Machine-learning estimates, not calculations

* 2H-aluminum nitride, defect pair of arsenic at the nitrogen position and the nitrogen self-interstitial: ML-predicted HSE06 binding energy (positive if they attract) (As_N(+2) + N_i(+1) → As_N–N_i(+3)) 1.48 eV
* CuAu-I ordered InGaAs2 (P-4m2), N on As's site next to P on As's site, an ordered alloy: ML-HSE06 binding energy (positive if they attract) (N_As(0) + P_As(0) → N_As–P_As(0)) -0.01 eV
* baddeleyite-type hafnia, defect pair of arsenic at the oxygen position and tungsten at the hafnium position: ML-HSE06 binding energy (positive if they attract) (between neutral defects) 2.29 eV
* cubic diamond (carbon), defect pair of a vacancy and chromium in an interstitial position: ML-predicted HSE06 binding energy (positive if they attract) (v_C(-1) + Cr_i(+1) → v_C–Cr_i(0)) 7.61 eV
* rhombohedral LAO (R3̄c), defect pair of hafnium at the aluminum position and nickel in an interstitial position: ML-predicted HSE06 binding energy (positive if they attract) (Hf_Al(+1) + Ni_i(+2) → Hf_Al–Ni_i(+3)) -0.22 eV
* 3C-silicon carbide (F4̄3m), defect pair of manganese in an interstitial position and vanadium in an interstitial position: estimated HSE06 binding energy (positive if they attract) (Mn_i(0) + vanadium_i(0) → Mn_i–vanadium_i(0)) 1.52 eV
* diamond-cubic Ge (Fd-3m), Al on Ge's site next to interstitial N: estimated HSE06 binding energy (positive if they attract) (Al_Ge(-1) + N_i(0) → Al_Ge–N_i(-1)) 0.61 eV
* argutite (germania), defect pair of boron at the germanium position and niobium at the germanium position: estimated HSE06 binding energy (positive if they attract) (B_Ge(-1) + Nb_Ge(+1) → B_Ge–Nb_Ge(0)) 0.69 eV
* 2H-WS2 (P63/mmc), Ga on W's site next to Zn on W's site: estimated HSE06 binding energy (positive if they attract) (Ga_W(0) + Zn_W(0) → Ga_W–Zn_W(0)) 0.61 eV
* corundum (aluminum oxide), defect pair of copper in an interstitial position and potassium in an interstitial position: estimated HSE06 binding energy (positive if they attract) (Cu_i(-1) + K_i(-1) → Cu_i–K_i(-2)) 0.77 eV
* cubic indium(III) oxide, defect pair of hafnium at the indium position and nitrogen in an interstitial position: estimated HSE06 binding energy (positive if they attract) (between neutral defects) 1.33 eV
* zinc-blende ZnS, defect pair of cadmium at the zinc position and magnesium at the zinc position: estimated HSE06 binding energy (positive if they attract) (Cd_Zn(+1) + Mg_Zn(0) → Cd_Zn–Mg_Zn(+1)) 0.08 eV